Estimates from a network trained on simulations for materials that may not exist (not first-principles results).

| crystal | space group | functional | maximum longitudinal phonon frequency at the Gamma point [1/cm] |
|---|---|---|---|
| Nb3N5 | Cmcm | ML-DFT (r2SCAN) | 945 |
| ThSiO4 | P21/c | ML-r²SCAN+rVV10 | 1061 |
| monoclinic Ba3P3N7 | #13 | ML-DFT (r2SCAN) | 1149 |
| hexagonal AcLaTeSF2 | #187 | ML-DFT (r2SCAN) | 362 |
| monoclinic NiCoO2 | #11 | ML-r²SCAN+U | 597 |
| trigonal Rb3Ca2HgF9 | #164 | ML-DFT (r2SCAN) | 498 |
| ZnMoF6 | R-3 | ML-r²SCAN+U | 656 |
| MgAl2SiO4(OH)4 | I41/a | ML-DFT (r2SCAN) | 3778 |
| Ba2CoAlO5 | P21/c | ML-DFT (r2SCAN) | 840 |
| tetragonal Na2WF6 | #136 | ML-r²SCAN+U | 614 |
| W6TaCl17 | C2 | ML-r²SCAN+U+rVV10 | 364 |
| Li5Ho6CuO12 | P21/m | ML-DFT (r2SCAN) | 727 |
| tetragonal AlNi3BMoAs2O14 | #80 | ML-r²SCAN+U | 1110 |
| tetragonal SbCl4F | #87 | ML-r²SCAN+rVV10 | 528 |
| LaReO3 | Ama2 | ML-DFT (r2SCAN) | 728 |
| monoclinic W6PCl17 | #5 | ML-r²SCAN+U+rVV10 | 408 |
| Tb3O4Br | P4/mmm | ML-DFT (r2SCAN) | 623 |
| orthorhombic Ra4MgSi2N6 | #70 | ML-DFT (r2SCAN) | 891 |
| trigonal HgGa2O4 | #147 | ML-DFT (r2SCAN) | 781 |
| triclinic Cd3Mo2S9 | #2 | ML-DFT (r2SCAN) | 482 |
| YPS4 | P-1 | ML-r²SCAN+rVV10 | 629 |
| rhombohedral RbTmS2 | #166 | ML-r²SCAN+rVV10 | 302 |
| orthorhombic HfPdC2O8 | #38 | ML-DFT (r2SCAN) | 1601 |
| Y2In3Ga3N8 | C2/m | ML-DFT (r2SCAN) | 710 |